Machine-learning estimates, not calculations

ML-estimated HSE06 gives the vacancy-fluorine pair (V_N–F_i) in h-boron nitride [No. 194] a binding energy of the complex ((V_N-F_i)^{×} formed from V_N^{•} + F_i′, energy cost of separating the pair) of 3.56 eV.

ML-HSE06 predicts that the aluminum-vacancy pair (Al_Si–V_Si) in quartz (silicon dioxide) [No. 154] (remark: shallow levels aren't counted) has a donor ionization energy (+/0) of 6.98 eV.

ML-estimated HSE06 predicts that the nitrogen-yttrium pair (N_O–Y_Sc) in bixbyite scandia (remark: shallow levels aren't counted) has an acceptor ionization energy (0/−) of 2.19 eV.

ML-estimated HSE06 predicts that a substitutional sulfur atom paired with the vanadium interstitial in diamond cubic silicon has a binding energy of the complex ((S_Si-vanadium_i)^{•} formed from S_Si^{×} + vanadium_i^{•}, energy cost of separating the pair) of 1.6 eV.